Estimated by a model fitted to DFT

hexagonal La2O3 (P-3m1), Ca on La's site next to interstitial Co by ML-HSE06 -> pair binding energy for Fermi energy at the conduction band edge (positive if bound) 0.19 eV
diamond cubic Si (Fd-3m), interstitial Si next to interstitial Si by estimated HSE06 -> pair binding energy for Siᵢ⁰ + Siᵢ⁺ -> (Siᵢ-Siᵢ)⁺ (positive if bound) 3.39 eV
InGaZnO4 (P2/m), Fe on In's site next to a vacancy of Zn, an ordered alloy by ML-estimated HSE06 -> pair binding energy for Fe_In⁺ + V_Zn⁺ -> (Fe_In-V_Zn)²⁺ (positive if bound) -0.18 eV
ceria (cerium(IV) oxide) (#225), Ba substituting for Ce complexed with Ti substituting for Ce by surrogate HSE06 -> pair binding energy for Ba_Ce⁻ + Ti_Ce⁰ -> (Ba_Ce-Ti_Ce)⁻ (positive if bound) 0.84 eV